ML-r2SCAN meta-GGA gives amorphous Te63Hf37 oxide (remark: a learned potential made the glass) a static dielectric constant of 17.0.